ML-DFT (r2SCAN) gives Sr₂Cu₃Ga₂ (C2/m) a perceptual lightness L* of 79.
ML-DFT (r2SCAN) gives Y₂PtAs₂ (P6₃/mmc) a perceptual lightness L* of 69.
ML-r²SCAN+rVV10 gives InGe₆Se₈ (R3̄) a perceptual lightness L* of 68.
ML-DFT (r2SCAN) gives BaEuCu₂As₂ (P3̄m1) a perceptual lightness L* of 71.
ML-DFT (r2SCAN) gives Na₃Mn₂PuS₆ (C2/m) a perceptual lightness L* of 52.
ML-DFT (r2SCAN) gives ScTiNi (Pnma) a perceptual lightness L* of 74.
ML-DFT (r2SCAN) gives TaPdTe₂ (P2₁/c) a perceptual lightness L* of 71.
ML-DFT (r2SCAN) predicts that CaNiPdIn₂ (P4/nmm) has a perceptual lightness L* of 84.